Values estimated by a neural network for known or invented materials (not first-principles results)

Q: What does ML-r2SCAN+rVV10 give for Si0.64Ti0.21W0.15O1.28N0.58 glass (remark: a learned potential made the glass)?
A: The Young's modulus of elasticity is 109 GPa.

Task: estimate the ML-r2SCAN+rVV10 result for tetragonal TiAlN2(001) [rock salt (100)] deposited on hexagonal MoC(10-10) (remark: this method failed a lab check).
Answer: separation work 4.13 J/m²

Task: estimate the ML-r2SCAN with HSE06 band edges result for a Li atom occupying a Mg lattice site (Li_Mg) in MgHfN2 in I4_1/amd (Δμ at the growth limit of lowest defect ΔHf) (remark: further charges may be stable).
Answer: formation energy with the Fermi level at midgap 1.01 eV

Task: estimate the ML-r2SCAN+rVV10 result for Si36Se33Te17S14 glass (remark: a learned potential made the glass).
Answer: per-atom formation energy -0.32 eV/atom

Task: estimate the ML-r2SCAN result for Ta17C9N10 in C2/m.
Answer: incompressibility 324 GPa

Q: What does ML-r2SCAN give for Sr2Ti2As2OF2 in I4/mmm?
A: The incompressibility is 86 GPa.

Task: estimate the ML-r2SCAN result for Se4As in P-42_1c.
Answer: incompressibility 13.9 GPa

Q: What does an ML model of the study of adsorption in HSE06 (starting from r2SCAN's structures) give for a HfPd3Pt4(001) slab in I4/mmm?
A: The Ead of H using HSE06 is -0.63 eV.

Q: What does ML-r2SCAN give for a GaTi5S8(100) slab in Cm?
A: The ΔE_H* (r2SCAN) is 0.27 eV.

Q: What does ML-r2SCAN give for an Ag2BeSiTe4(110) slab in I-4?
A: The E_surf is 0.42 J/m².

Task: estimate the ML-r2SCAN result for Tl3Mg2F7 in I4/mmm.
Answer: effective hole mass 1.71 m_0

Task: estimate the ML-r2SCAN result for SrAg4Ga8 in Cmc2_1.
Answer: incompressibility 70 GPa